Surrogate-model predictions

ML-estimated HSE06 gives Ge(Ga)-Ta(Ga) in beta-gallia in C2/m a binding energy (positive if they attract) (Fermi level at the conduction band's bottom) of 0.04 eV.

ML-estimated HSE06 predicts that In(C)-H(i) in cubic diamond (carbon) has a binding energy (positive if they attract) (between neutral defects) of 3.16 eV.

ML-predicted HSE06 predicts that Ga on Zr's site next to In on Zr's site in monoclinic ZrO2 in P21/c has a binding energy (positive if they attract) (Ga_Zr(0) + In_Zr(0) → Ga_Zr–In_Zr(0)) of 1.36 eV.

ML-HSE06 gives Mg(Hf)-Na(i) in monoclinic ordered Hf0.5Zr0.5O2 in Pc (chemically ordered alloy) a binding energy (positive if they attract) (between neutral defects) of 5.01 eV.

surrogate HSE06 predicts that C(As)-Mo(Ga) in CuAu-I ordered In0.5Ga0.5As in P-4m2 (chemically ordered alloy) has a binding energy (positive if they attract) (C_As(-1) + Mo_Ga(+1) → C_As–Mo_Ga(0)) of 0.42 eV.

ML-r2SCAN predicts that v(Al)-mediated Na(Al) diffusion in aluminum nitride (net charge -5) has a migration barrier of 2.53 eV.

ML-estimated HSE06 predicts that Se(O)-Sn(Si) in alpha-quartz silicon dioxide has a binding energy (positive if they attract) (Se_O(0) + Sn_Si(0) → Se_O–Sn_Si(0)) of 0.57 eV.

surrogate HSE06 gives diffusion of interstitial tungsten in rutile stannic oxide (doubly positive) a migration barrier of 1.58 eV.